Machine-learning estimates, not calculations

1. CuAlS2 (101) [I-42d]/SrF2 (110) [Fm-3m] interface: ML-predicted r2SCAN+rVV10 work of separation 0.87 J m-2
2. Pnnm NiSb2(101) on F-43m AlAs(100): ML-predicted r2SCAN+rVV10 (remark: this method failed a lab check: work of separation) work of separation 1.05 J m-2
3. P21/c Pt5Se4(001) on Cmcm BaZnOS(110): ML-predicted r2SCAN+rVV10 (remark: this method failed a lab check: work of separation) work of separation 0.9 J m-2
4. WSi2 (110) [I4/mmm]/ZrPtGe (001) [Pnma] interface: ML-predicted r2SCAN+rVV10 work of separation 3.65 J m-2
5. PrMg2 (111) [Fd-3m]/PtSi (100) [Pnma] interface: ML-predicted r2SCAN+rVV10 work of separation 3.23 J m-2
6. Fddd TiSi2(010) on P3121 AlAsO4(0001): ML-predicted r2SCAN+rVV10 (remark: this method failed a lab check: work of separation) work of separation 1.37 J m-2
7. V5Si3 (101) [I4/mcm]/SrMg (110) [Pm-3m] interface: ML-predicted r2SCAN+rVV10 work of separation 2.17 J m-2
8. Sr (001)/Si3N4 (0001) (α-silicon nitride type) interface: ML-predicted r2SCAN+rVV10 (remark: this method failed its lab check) work of separation 1.82 J m-2